Learned estimates of DFT results for materials that may not exist.

[ML-r2SCAN, quasi-harmonic to first order] trigonal HfInB (P-3m1): mean linear thermal expansion coefficient at 300 K from r2SCAN = 9.8 ppm/K
[ML-r²SCAN] rhombohedral Gd2CrCl(01-12) surface (R-3m): work function = 2.98 eV
[an ML model of a dielectric-dependent hybrid + SOC] Y0.5Bi0.5Al0.75Sc0.25O3–KNb0.75Ta0.25O3 heterointerface on a (001) SrTiO3 substrate (remark: this method failed a lab check): conduction-band offset (second layer minus the first layer) = -1.95 eV
[ML-r2SCAN with HSE06 band edges] rhombohedral ordered ZnSe0.25S0.75 (R3m), substitutional Gd on the Zn site, under the most favorable growth conditions for the defect (remark: further charges may be stable): defect formation energy at mid-gap = 1.07 eV